Machine-learning estimates for real and hypothetical materials:

crystal & space group & case & method & remark & result \\
\hline
film of BaMoO₃ (100) on B₄C (010) & - & - & ML-r²SCAN+rVV10 with HSE06 band edges & this method failed a lab check & n-type SBH 2.3 eV \\
AgCd₅La₆ & Cmmm & - & ML-DFT-r2SCAN & - & predicted band gap 0.0 eV \\
Sc4Mg & I41md & - & ML-DFT-r2SCAN & - & plasma frequency ωp 2.0 eV \\
Ba₄Gd₄O₁₂W & P3̄m1 & - & ML-r²SCAN+U & - & low-frequency dielectric constant 32 \\
CuCr2Sb2S4 & P3m1 & - & ML-DFT-r2SCAN & - & bulk elastic modulus 65 GPa \\
AgCe₃S₇Si & P6₃ & - & ML-DFT-r2SCAN & - & ion-clamped dielectric constant (r²SCAN) 6.6 \\
Al₃Ba₂NbO₉ & I4̄2d & - & ML-DFT-HSE06 & - & E_form -3.1 eV per atom \\
(111̄) Cd₇GeSe₁₆Sr₁₆Te₈ surface & Pm & - & ML-DFT-r2SCAN & - & surface formation energy 0.4 J/m2 \\
ScAlCd6Te6Se3 & P-1 & Li on Cd's site, in the growth that favours it most & ML-r²SCAN with HSE06 band edges & further charges may be stable & formation energy (EF = Eg/2) 0.2 eV \\
amorphous Pt82Sr18 oxide & - & - & ML-DFT-r2SCAN & a learned potential made the glass & predicted bandgap with tail states 2.5 eV \\
wurtz-stannite Cu₂S₄SiZn & - & vanadium at the Si position & ML-r²SCAN with HSE06 band edges & further charges may be stable & donor level (1+/0) above Ev 0.4 eV \\
GeSe₃Sn & P2₁/c & - & ML-r²SCAN+rVV10 & - & E_form -0.3 eV per atom \\
amorphous 90.5SnO₂-5.3Ta₂O₅-4.2ZnO (mol%) & - & - & ML-r²SCAN+rVV10 & a learned potential made the glass & mass density 6.7 g cm⁻³ \\
PtSn (101̄0)/WC (101̄0) interface, coincidence cell 3 & - & - & ML-r²SCAN+rVV10 & this method failed a lab check & ideal work of separation 2.2 J/m2 \\
PdTe₂ contact to ML MoS₂ & - & - & ML-r²SCAN+rVV10 & - & work of separation without relaxation 0.3 J/m2 \\
SrTiO₃/YInO₃ heterostructure, strained to SrTiO₃ (001) & - & - & an ML model of a dielectric-dependent hybrid + SOC & this method failed a lab check & conduction band offset ΔEc (positive if lower in SrTiO₃) 1.4 eV \\